Estimates for ideal, clean interfaces

Crystal	Method	Work of interfacial separation [J/m2]
Pnma SrHfO3(010) on P21/c NdSe2(100)	ML-estimated r²SCAN+rVV10	1.03